Q: What does ML-r2SCAN+rVV10 give for B4H3N3 [Pc]?
A: The CBM effective mass is 1.09 m0.

Q: What does ML-r2SCAN+rVV10 give for C18H14BrNO2 [P-1]?
A: The CBM effective mass is 7.3 m0.

Q: What does ML-r2SCAN meta-GGA give for Cs3Gd16In3Bi2O39 [C2/m]?
A: The CBM effective mass is 1.23 m0.

Q: What does ML-r2SCAN meta-GGA give for B2P2O7F2 [R-3]?
A: The CBM effective mass is 0.62 m0.

Task: estimate the ML-r2SCAN+U result for BaMgNi2F8 [Cmmm].
Answer: CBM effective mass 18.4 m0

Q: What does ML-r2SCAN+rVV10 give for N2O4 [Im-3]?
A: The CBM effective mass is 7.9 m0.

Task: estimate the ML-r2SCAN+rVV10 result for KBaAs3 [C2/m].
Answer: CBM effective mass 0.70 m0

Task: estimate the ML-r2SCAN+rVV10 result for K4Na2AsP [P-6m2].
Answer: CBM effective mass 0.180 m0